CuNiTi4O10 (R-3) was studied in ML-r²SCAN+U and HSE06, where its static dielectric constant equals 31. CdMg3Si6O16 (#156) was studied in ML-r²SCAN, where its static dielectric constant equals 7. Within ML-r²SCAN and r²SCAN+rVV10, AlGaZnTeSe3 (#1) is found to have a static dielectric constant of 10. Within ML-PBE0, Na3Ba2SbO6 (C2/m) is found to have a static dielectric constant of 14. Within ML-r²SCAN and HSE06, CuTl2Sr2Ge2N6O17 (#1) is found to have a static dielectric constant of 10. Within ML-r²SCAN and r²SCAN+rVV10, Gd4CuONH7Cl (#12) is found to have a static dielectric constant of 16. ordered Sc0.75Al0.25N (#217) was studied in ML-r²SCAN, where its static dielectric constant equals 42. Within ML-r²SCAN, TiSnHg6O7 (P-4) is found to have a static dielectric constant of 13. Within ML-r²SCAN and r²SCAN+rVV10, ThAgKCl6 (#163) is found to have a static dielectric constant of 6.2. Within ML-r²SCAN+U and HSE06, InSmO3 (#62) is found to have a static dielectric constant of 22. Within ML-r²SCAN, Fe2Li2KRb3F12 (#8) is found to have a static dielectric constant of 9. DyTlTe2 (#166) was studied in ML-r²SCAN and r²SCAN+rVV10, where its static dielectric constant equals 20.